Calculated results with some random noise added

Crystal, Space group, System, Functional, "Binding energy (neutral defects, > 0 is attractive) [eV]"
HfO2, Pca21, Zr on Hf's site next to a vacancy of O, approximate DFT-HSE06, 0.12